Task: estimate the ML-r2SCAN+rVV10 result for C10H26IRbP2O6 [#2].
Answer: electron effective mass m_n* (density of states) 1.06 m_e

Task: estimate the ML-DFT (r2SCAN) result for AgAl2Si [#1].
Answer: predicted band gap with SOC 0.00 eV

Task: estimate the ML-DFT (r2SCAN) result for HfO3(001) [#139].
Answer: direction-averaged surface stress (tensile positive) 2.52 N/m

Q: What does ML-DFT (r2SCAN) give for TiRh3Hf2 [#164]?
A: The predicted band gap with SOC is 0.00 eV.